## MgO2 (space group Pa-3), (110) surface, from the bulk band edges
ML-r²SCAN results
ionization potential: 6.36 eV